Q: What does ML-r²SCAN give for the (100) facet of Cs2LiYCl6 in Fm-3m?
A: The surface energy γ is 0.21 J m-2.

Task: estimate the ML-r²SCAN result for the (010) facet of CaMn4O9 in P2/c.
Answer: surface energy γ 1.04 J m-2

Q: What does ML-r²SCAN give for the (010) facet of Sr5Al4Zn2Ge3P10 in P-1?
A: The surface energy γ is 0.77 J m-2.

Q: What does ML-r2SCAN+rVV10 give for the (0001) surface of Y3SbTe6 in R-3m?
A: The surface energy γ is 0.12 J m-2.